Properties predicted by machine learning (not calculations)

crystal; space group; case; functional; remark; result
α-FeSi2/GaAs(110) interface; -; -; ML-r²SCAN with HSE06 band edges; this method failed a lab check; Schottky barrier Φn 0.6 eV
tetragonal BeAl2SiN4; I-42m, No. 121; (001) surface; ML-r²SCAN; -; VBM depth below vacuum 5.1 eV
Dy2PdGeO6; Amm2; -; ML-HSE06; 4f levels left out; estimated VBM–CBM gap 3.1 eV
CaSe7As2; I-4m2; -; ML-r²SCAN; -; bulk modulus K 20 GPa